Surrogate-model predictions

orthorhombic Cu3Sn(100)/bcc Li(110) junction
functional: ML-r2SCAN+rVV10
work of separation: 1.83 J/m²

rhombohedral La4Ti3O12(0001)/trigonal CaCd2Sb2(0001) junction
functional: ML-r2SCAN+rVV10
work of separation: 0.72 J/m²

trigonal Ti6O(0001)/hexagonal VP(10-10) junction
functional: ML-r2SCAN+rVV10
work of separation: 4.35 J/m²

orthorhombic Zr3AlN(010)/monoclinic NbAs2(001) junction
functional: ML-r2SCAN+rVV10
work of separation: 5.3 J/m²